Provenance: each value below was estimated by a machine-learned model emulating the named method, and none was calculated or measured. Some random noise has been added.

The ML-r2SCAN data give the work of separation after relaxation for Pt-ended PtCoO2(0001) (delafossite structure) coated with Ir(111), with 2.1 atoms/nm² of S at the boundary (remark: not checked against measurements) as 3.4 J/m2.
With ML-HSE06, the binding energy (cost of moving the two defects far apart, all species neutral) for CaF2 with the F monovacancy sitting right next to the Cr_Ca substitutional defect is about 0.0 eV.
If you need the bulk-to-interface segregation energy for C occupying one Si site at the WB2/Si(111) interface (remark: an idealized interface), ML-r2SCAN gives -1.08 eV.
[ML-r2SCAN] The work of separation for the Co(0001)/Al-ended Ti2AlC(0001) (211 MAX structure) interface after the addition of 4.1 B atoms per square nanometre (remark: not checked against measurements) is 4.2 J/m².
